compound	symmetry	theory	distance to the next conduction band [eV]
Ba2HgTe3	Pnma	ML-r²SCAN+rVV10	0.1
Sr9Ca3Mg4Br32	R3c	ML-r²SCAN+rVV10	0.3
Li$_{8}$AlFe$_{9}$Cl$_{32}$	#1	ML-r²SCAN+U	0.2
As18H12Br4	P-1	ML-r²SCAN+rVV10	0.2
RbAlSi$_{3}$O$_{8}$	#2	ML-r²SCAN	2.0
SrAg$_{2}$GeS$_{4}$	#23	ML-r²SCAN+rVV10	1.5
Y$_{8}$W$_{11}$O$_{46}$	#3	ML-r²SCAN+U	0.0
Tl$_{3}$Mg$_{2}$GeF$_{9}$	#164	ML-r²SCAN	0.5
BaLa$_{2}$(SO$_{6}$)(O$_{2}$)	#2	ML-r²SCAN	0.2
Hf2GeO6	Pbcn	ML-r²SCAN	0.1
CsCdPdF$_{5}$	#74	ML-r²SCAN	1.0
Ga$_{6}$SnSe$_{10}$	#5	ML-r²SCAN+rVV10	0.2
LiCaLaTeO$_{6}$	#216	ML-r²SCAN	0.7
MgY$_{2}$ZrO$_{6}$	#146	ML-r²SCAN	0.1
Mg$_{2}$TaP$_{3}$	#15	ML-r²SCAN	0.3
Mn2Zn2Cu2Pb2W2O15	Pmna	ML-r²SCAN	0.0
SrSnTeSe	#25	ML-r²SCAN+rVV10	0.4
Ra$_{2}$NdSbO$_{6}$	#8	ML-r²SCAN	0.9
In$_{3}$NbO$_{7}$	#20	ML-r²SCAN	1.3
Cd$_{2}$As$_{2}$PI	#15	ML-r²SCAN+rVV10	0.6
Ca$_{3}$CrN$_{4}$	#62	ML-r²SCAN	0.0
AgInBr$_{4}$	#193	ML-r²SCAN+rVV10	0.5
Mg3AsIBr2	Pm, monoclinic	ML-r²SCAN+rVV10	0.6
ZnHfN$_{2}$	#122	ML-r²SCAN	0.8